## MnAmSe3(001) surface (space group Cmcm, No. 63)
ML-PBEsol results
surface energy: 0.51 J m⁻²

## RuSiO4 (space group Cmcm, No. 63)
ML-HSE06 results
electronic contribution to the dielectric constant: 5.07

## Sr2CuAl7 (space group Cmc21, No. 36)
ML-r2SCAN results
direction-averaged coefficient of linear thermal expansion (CLTE) at room temperature: 15.0 ppm/°C

## InGa2P3 (space group Imm2, No. 44)
ML-r2SCANh results
static dielectric constant ε_0: 11.2

## LaTe(100) contact to cubic SrZrO3(100)
ML-r2SCAN+rVV10 with HSE06 band edges results
remark: this method failed a lab check
electron barrier height: 0.37 eV

## Mg4TaTi (space group P-6, No. 174)
ML-r2SCAN results
intrinsic resistivity at 300 K: 38.3 μΩ-cm

## V2AlC(10-10) contact to cubic C(110)
ML-r2SCAN+rVV10 with HSE06 band edges results
remark: this method failed a lab check
electron barrier height: 4.16 eV

## Ta4Co8Ga3In (space group I4/mmm)
ML-r2SCAN results
modulus of elasticity in shear: 107 GPa